Within ML-DFT-r2SCAN, VCu₇Y₂₄O₄₈ (C2/m) is found to have a ΔEf of -3.17 eV/atom.
Within ML-DFT-r2SCAN, a neutral missing bromine atom (v_Br) in Ca₃SiBr₂ (C2/m) (Br-rich chemical potentials) is found to have a formation energy E_f of 3.84 eV.
ZrNi₂Y (P4/mmm) was studied in ML-DFT-r2SCAN, where its predicted Eg equals 0.00 eV.
Within ML-DFT-r2SCAN, non-crystalline aluminum germanium potassium oxide (Ge/(Al+Ge+K) = 0.08, K/(Al+Ge+K) = 0.05) (remark: a learned potential made the glass) is found to have a zero-frequency dielectric constant of 8.5.
Within ML-DFT-r2SCAN, Ag₂BaGeS₄(011) (Pna2₁) (from the bulk band edges) is found to have a valence band maximum below the vacuum level of 4.38 eV.
Within ML-DFT-r2SCAN, crystalline V₃AlN₄/Al₂O₃ (remark: a learned potential made the glass) is found to have a work of adhesion Wad for rigid separation of 1.42 J/m^2.
Within ML-r2SCAN with HSE06 band edges, AlGaN₂ (0001̄) covered by Zr₃Cu₄Si₂ (remark: this method failed a lab check) is found to have an n-SBH of 1.86 eV.
Nb5Ga6 (Immm) was studied in ML-DFT-r2SCAN, where its plasma energy equals 3.09 eV.
Within ML-HSEsol, Zn₅Ca₃LiP₅S (P3m1) is found to have a predicted Eg of 1.58 eV.
Within ML-HSE06 + spin-orbit coupling, ZnS0.625Te0.375/Ge on Si0.03Ge0.97(001) (remark: this method failed a lab check) is found to have a conduction band offset (Ge relative to ZnS₀.₆₂₅Te₀.₃₇₅) of -0.19 eV.
Within ML-DFT-r2SCAN, the (120) surface of Hf2TaO2N (Amm2) is found to have a work function of 3.54 eV.
Ir₂RuTh(001) (P2₁/m) was studied in ML-DFT-r2SCAN, where its work function equals 3.72 eV.
Within ML-DFT-PBEsol, Mo₄InAlNb₅Sr (P3m1) is found to have a B0 of 121 GPa.
Ga₂Zn₂MnP₄ (P222₁) was studied in ML-DFT-r2SCAN, where its r2SCAN-calculated ε_inf equals 11.4.
Within ML-r2SCAN+rVV10, the dilute limit of Ru doping in Sb (R3̄m) is found to have a ΔH_sol (elemental solute reference) of 1.32 eV.
Within ML-r2SCANh, ScTaNi2Sn2 (R3m) is found to have a ΔEf of -0.62 eV/atom.
Bi₃H₁₀Se₈IO₂ (C2/m) was studied in ML-r2SCAN+rVV10, where its conduction-band effective mass equals 0.47 m_0.
Within ML-DFT-r2SCAN, the dilute limit of Al doping in Mg (P6₃/mmc) is found to have a ΔH_sol (elemental solute reference) of -0.04 eV.
LaScO3/Ba0.5Ca0.5SnO3 on GdScO3(001) was studied in an ML model of a dielectric-dependent hybrid + spin-orbit coupling (remark: this method failed a lab check), where its valence band offset (LaScO₃ relative to Ba₀.₅Ca₀.₅SnO₃) equals 0.86 eV.
Within ML-DFT-r2SCAN, NaHf₂P₃O₁₂ (P1) (absolute temperature 300 K) is found to have a lattice thermal conductivity κ_pure of isotopically pure material of 1.21 W m⁻¹ K⁻¹.
Sr₂LiIO₆ (C2/m) was studied in ML-DFT-r2SCAN, where its conduction-band effective mass equals 0.65 m_0.
the InP₀.₀₆₂₅As₀.₉₃₇₅/Ga₀.₉₃₇₅In₀.₀₆₂₅Sb heterojunction on GaAs₀.₃₇₅Sb₀.₆₂₅(001) was studied in ML-HSE06 + spin-orbit coupling (remark: this method failed a lab check), where its conduction band offset (In₀.₀₆₂₅Ga₀.₉₃₇₅Sb relative to InAs₀.₉₃₇₅P₀.₀₆₂₅) equals 0.93 eV.
Within ML-DFT-r2SCAN, NiCs₂O₂F₄ (C2/m) is found to have a hole effective mass mh* of 16.5 m_0.
RhSn2Pd (R3m) was studied in ML-r2SCAN+rVV10, where its predicted Eg equals 0.00 eV.
Within ML-r2SCAN+D3, non-crystalline Ga–Ge–As–Se (10 at.% Ga, 3 at.% Ge, 21 at.% As and 66 at.% Se) (remark: a learned potential made the glass) is found to have a predicted electronic band gap ignoring tail states of 1.57 eV.
Within ML-r2SCAN+rVV10, non-crystalline SnTiInOx (Sn:Ti:In = 55:29:16) (remark: a learned potential made the glass) is found to have a formation energy per atom of -2.21 eV/atom.
Bi₃Ga₃Ba₇H₆O₉F₈(001) (P1̄) (from the bulk band edges) was studied in ML-DFT-HSE06, where its valence band maximum below the vacuum level equals 5.26 eV.
Within ML-HSE06 + spin-orbit coupling, the Al₀.₃₁₂₅In₀.₆₈₇₅P/Ga₀.₇₅In₀.₂₅P heterojunction on InP(001) (remark: this method failed a lab check) is found to have a valence band offset (In₀.₆₈₇₅Al₀.₃₁₂₅P relative to In₀.₂₅Ga₀.₇₅P) of -0.36 eV.
Within ML-DFT-r2SCAN, a neutral missing chromium atom (v_Cr) in InCr₃N (Pm3̄m) (Cr-rich chemical potentials) is found to have a formation energy E_f of 0.65 eV.
the In₀.₆₈₇₅Al₀.₃₁₂₅As₀.₆₈₇₅Sb₀.₃₁₂₅/Ga₀.₇₅In₀.₂₅As heterojunction on GaSb(001) was studied in ML-HSE06 + spin-orbit coupling (remark: this method failed a lab check), where its conduction band offset (In₀.₂₅Ga₀.₇₅As relative to In₀.₆₈₇₅Al₀.₃₁₂₅As₀.₆₈₇₅Sb₀.₃₁₂₅) equals -0.40 eV.
Within ML-r2SCAN with HSE06's shift, non-crystalline AlSiHfOx (Al:Si:Hf = 60:22:18) (remark: a learned potential made the glass; this method failed a lab check) is found to have a predicted Tauc bandgap Eg of 6.07 eV.
Within ML-r2SCAN+rVV10 with HSE06 band edges, cubic AlAs (110) with a monoclinic ZnWO₄ (010) overlayer is found to have a valence band offset (ZnWO₄ relative to AlAs) of -3.24 eV.